These calculated values have been blurred a little, so none is exact.

The VBM of WSi2N4 relative to Mo0.5W0.5S2 that approximate r2SCAN+rVV10 with HSE06 band edges assigns to a W0.5Mo0.5S2/WSi2N4 heterobilayer (remark: this method failed a lab check: barrier for holes) is -0.05 eV.
When migration of the Mo interstitial in gallia (Ga2O3) (C2/m, monoclinic, β-phase, +4 charge state, unpaired electrons: 2) (remark: r2SCAN's barrier changed by +0.31 eV from the smaller supercell to the larger, so it may not be converged in the cell's size; In r2SCAN a form with the displaced host atom further from the guest, or the host further rearranged, lies up to 0.3 eV below the lowest compact form) is treated with approximate r²SCAN, the energy barrier for migration along [0 0 1] is about 0.88 eV.
This section concerns La on Zr's site next to Sr on Hf's site in HfZrO4 (Pc, an ordered alloy), whose metastable (3−/2−) charge transition level below the CBM in approximate HSE is about 4.58 eV.
Q: What is the approximate HSE binding energy (positive = bound) for neutral pair from neutral constituents for a B-for-C substitution paired with a missing C atom in 4H-carborundum? A: 1.82 eV.
We consider the germanium/Zn0.625Hg0.375S interface, pseudomorphic on GaAs(110), for which the approximate HSE06 + SOC VBM of Ge relative to Hg0.375Zn0.625S is about 1.64 eV.
For a substitutional Sn atom paired with a substitutional Sn atom in germanium (Ge), the binding energy (positive = bound) for neutral pair from neutral constituents expected from approximate HSE is -0.33 eV.
For reference, the approximate HSE energy barrier for migration along [0 0 1] for As migration by the interstitial mechanism in HfO2 (Pca21, polar orthorhombic, charge +5) is about 2.5 eV.
The approximate r²SCAN functional places the migration energy barrier E_m parallel to the (0 0 1) plane for vacancy-assisted diffusion of substitutional Zn on Co sites in cobalt metal (Co) (P6_3/mmc, hexagonal, hcp) at 0.76 eV.
For migration of the Ti interstitial in tungsten(IV) selenide (WSe2) (P6_3/mmc, hexagonal, bulk 2H, +2 charge state, unpaired electrons: 2) (remark: r2SCAN's barrier changed by -0.13 eV from the smaller supercell to the larger, so it may not be converged in the cell's size), approximate HSE gives the migration energy barrier E_m parallel to the (0 0 1) plane as about 1.1 eV.
What does approximate r²SCAN give for the binding energy (positive = bound) for In_Hf^{1-} + Nb_Hf^{0} → (In_Hf-Nb_Hf)^{1-} of an In-for-Hf substitution paired with a Nb-for-Hf substitution in monoclinic hafnium dioxide (P2_1/c, monoclinic)? about 0.3 eV.
Approximate HSE | a Be-for-In substitution paired with a Zn-for-In substitution in indium(III) phosphide (InP) | binding energy (positive = bound) for Fermi level at the conduction band minimum | about -0.60 eV
As for vacancy-assisted diffusion of substitutional N on O sites in yttrium(III) oxide (Y2O3) (Ia-3, cubic, bixbyite, -1 charge state) (remark: At the highest saddle the closed shell isn't the lowest electronic state), the peak energy of the highest guest-atom jump with approximate HSE comes out at about 2.6 eV.
In this work, the Schottky barrier to the conduction band for the P6/mmm LaGa2(0001)/Pnma yttrium scandate (110) contact (remark: this method failed a lab check: a barrier's change between two metals on one substrate) at the approximate r2SCAN+rVV10 with HSE06 band edges level is about 2.15 eV.
